# Properties predicted by machine learning for possibly hypothetical materials (not first-principles results)

When triclinic PuMn2Ga2S5O3 [P-1, No. 2] (at T = 300 K) is calculated with ML-r²SCAN+rVV10, the specific-heat-weighted anharmonic phonon linewidth in percent of frequency is 2.70.
When hexagonal SrMnH9 [P63/mmc, No. 194] is calculated with ML-DFT (r2SCAN), the in-plane (ab) hole effective mass is 2.47 m_0.
We ran ML-DFT (r2SCAN) on trigonal Sr4Ti3In2Ga6Ni4Ir3 [P3m1, No. 156] and found that its Poisson ratio is 0.294.
We ran ML-r²SCAN+SOC on RbLiLuAlPo2O2 [I4mm] and found that its magnitude of the conduction-band spin splitting is 3.5 meV.